Estimated by a model fitted to DFT

Task: estimate the ML-estimated r²SCAN+rVV10 result for Fm-3m Mg2Ge(111) on R-3m KLaTe2(0001).
Answer: work of separation 0.48 J/m²